Approximate values from a learned model for possibly hypothetical materials.

ML-DFT-r2SCAN run on TiBrB (031) surface (space group Fmmm) finished: surface energy γ = 0.27 J/m^2
ML-DFT-r2SCAN run on Sr2CoAl2 (space group C2/m) finished: estimated band gap = 0.00 eV